Neural-network predictions (not first-principles results)

When Na3OCl(100) [Pm-3m] on a WS2(0001) [P63/mmc] substrate is calculated with ML-r²SCAN+rVV10 with HSE06 band edges, the valence offset (film less substrate) is -0.25 eV. When melt-quenched amorphous Nb0.29La0.27Ge0.23Pb0.21O1.8 is calculated with ML-r²SCAN+rVV10 (remark: a learned potential made the glass), the density is 5.86 g/cm³. When Ga4TiO8 [C2/m] is calculated with ML-r²SCAN+rVV10, the shear modulus is 79 GPa. When In0.1875Al0.125Ga0.6875As/In0.125Al0.125Ga0.75As on In0.375Ga0.625P(001) is calculated with ML-HSE06+SOC (remark: this method failed a lab check), the electron barrier from the first layer into the second is 0.04 eV. When La2O2(O2) [C2/m] is calculated with ML-r²SCAN, the electronic permittivity by r2SCAN is 4.07. We ran ML-r²SCAN on La4Y6Mg5Sn10 [Immm] and found that its plasma frequency is 1.74 eV. We ran ML-r²SCAN on Ca2CeEu4Ga4Ir3 [P1] and found that its estimated band gap is 0.00 eV. We ran ML-r²SCAN on a (1 0 1)-oriented surface of Ba4Pu3O10 [I4/mmm] and found that its ionization energy is 2.89 eV. We ran ML-r²SCAN on LiBaB3S6 [P-1] and found that its electronic permittivity by r2SCAN is 4.00. When Ca and Ni on each other's sites in CaNi4O8 [R-3m] (charge: 0) is calculated with ML-r²SCAN+U, the energy to exchange two nearby atoms is 2.66 eV. We ran ML-r²SCAN on a-Al2O3 covered by largely disordered Ca3Ni, interfacial oxygen 2 nm⁻² (remark: a learned potential made the glass) and found that its unrelaxed work of separation is 3.02 J/m². We ran ML-r²SCAN on a-HfO2 covered by largely disordered Al3Hf, interfacial oxygen 4.5 nm⁻² (remark: a learned potential made the glass; this method failed a lab check) and found that its effective work function is 3.54 eV.